| compound | space group | case | method | IP [eV] |
|---|---|---|---|---|
| LiCdCoF6 | C2/c | (101) surface, from the bulk band edges | ML-r²SCAN+U+rVV10 | 8.7 |
| Ce2Te4O11 | C2/c | (100) surface, from the bulk band edges | ML-r2SCAN meta-GGA | 4.1 |